Output of a DFT surrogate for real and hypothetical materials (not simulated directly)

When Gd2Zn(WO4)2(TeO3)2 [P-1] is calculated with ML-DFT-r2SCAN, the constant-volume specific heat capacity at 298 K is 0.33 J/(g K). We ran ML-r2SCAN+rVV10 on MgCoTe2 [R3m] and found that its constant-volume specific heat capacity at 298 K is 0.28 J/(g K). We ran ML-DFT-r2SCAN on Sr2InAlO5 [Cmc21] and found that its constant-volume specific heat capacity at 298 K is 0.45 J/(g K). We ran ML-DFT-r2SCAN on Co3Ni [P63/mmc] and found that its constant-volume specific heat capacity at 298 K is 0.39 J/(g K).